We used a machine-learned model to estimate what the named method would give for every value below; these are not calculations or measurements. Some random noise has been added.

The short answer is that the ML-HSE06 binding energy (positive if they attract) (between neutral defects) for Hf(i)–N(i) in germanium is 3.10 eV.
At the ML-HSE06 level, the neutral-interstitial binding energy for one sulfur atom in an interstitial position held at a vacancy with three Te on neighbouring lattice sites in α-germanium is 1.2 eV.
The ML-HSE06 data give the binding energy Eb for neutral defects (> 0 is attractive) for the Mo_Si-Hf_Si complex in Si as 2.5 eV.
At the ML-HSE06 level, the binding energy (positive if they attract) (between neutral defects) for F(Si)-Mg(Si) in diamond cubic silicon (#227) is 3.08 eV.
For Sn on Si's site next to interstitial Fe in diamond cubic Si (Fd-3m), the ML-HSE06 Eb (neutral pair from neutral constituents, energy cost of separating the pair) is about 0.5 eV.
Entry for an antimony–zirconium defect pair (Sb<sub>Si</sub>–Zr<sub>i</sub>) in zinc blende SiGe (ordered alloy phase): ML-HSE06 complex binding energy (positive means attraction) for neutral pair from neutral constituents = about 0.05 eV.
For Ba(Ge)–Cu(Si) in zinc-blende SiGe (an ordered alloy), ML-HSE06 gives the Eb (positive = bound) for neutral defects as 2.09 eV.
Note on a pair made of substitutional chromium and substitutional sodium in diamond cubic silicon: pair binding energy (neutral defects, positive means attraction) with ML-HSE06 is about 1.5 eV.
With the ML-HSE06 functional, the interstitial trapping energy for an interstitial nickel atom held at the vacancy-centred Zn4V cluster in diamond cubic Si (Fd-3m) (remark: all defects neutral) works out to 1.77 eV.
The ML-HSE06 number for the binding energy E_b (positive means attraction) for neutral pair from neutral constituents of the Cl–C complex (Cl_Si–C_i) in silicon (Si) is 2.5 eV.
Entry for the P$_{\mathrm{Ge}}$-Zr$_{\mathrm{i}}$ complex in zinc-blende Si$_{0.5}$Ge$_{0.5}$ (F$\bar{4}$3m, alloy with ordered site occupancy): ML-HSE06 binding energy (positive if they attract) (between neutral defects) = 0.7 eV.
The short answer is that the ML-HSE06 binding energy Eb for neutral pair from neutral constituents (> 0 is attractive) for interstitial Fe next to interstitial Pt in diamond-cubic Ge (Fd-3m) is 1.2 eV.
ML-HSE06 E<sub>b</sub> for neutral defects (positive = bound) for the Au<sub>i</sub>–Ag<sub>i</sub> complex in zinc-blende Si<sub>0.5</sub>Ge<sub>0.5</sub> (ordered mixed crystal): about 1.1 eV.
Applied to a single Ga3CV defect in germanium, ML-HSE06 gives the full dissociation energy (cost of separating the cluster into a vacancy and individual dopants, all neutral) as 1.6 eV.
When the complex formed by substitutional Mg and substitutional B in diamond cubic elemental silicon is treated with ML-HSE06, the binding energy (neutral defects, isolated defects minus complex) is 0.7 eV.
